Surrogate-model predictions

| Formula | System | Functional | Remark | Result |
|---|---|---|---|---|
| β-Ga2O3 | nearest-neighbor pair of an extra, interstitial gallium atom and lithium on the gallium site | ML-predicted HSE06 | shallow levels aren't counted | +3/+2 level relative to the VBM 0.27 eV |
| ferroelectric orthorhombic HfO2 | Al atom occupying a Hf site paired with a missing Hf atom | surrogate HSE06 | - | binding energy, neutral complex from neutral partners 1.16 eV |